Estimates, from a fitted model

# ML-estimated band gap energy [eV]; ML-estimated enthalpy of formation [eV/atom]; ML-estimated characteristic Debye temperature [K]
LiNdMg3W3O14 is 3.96 -2.72 421
Ag2CdGe0.99Si0.01S4 (Pmn21) is 2.24 -0.43 222
Sr₃Cu₂Cl₂Te₄ is 1.19 -1.41 197
K₂TaCl₅.₄O₀.₆ is 3.25 -2.04 163
Ba2SbPSe5 is 1.71 -1.18 179
HoFe₀.₂₂Cr₀.₇₈O₃ is 2.30 -3.12 505
Tl2TiCu2O4 is 1.85 -1.46 213
Ta₀.₉₂Ag₃As₀.₀₈O₄ is 2.10 -1.37 204